Estimates from a network trained on simulations for known or invented materials (not calculations).

## Hf3Te2 homobilayer
ML-r2SCAN+rVV10 results
remark: this method failed a lab check
W_sep: 0.46 J/m²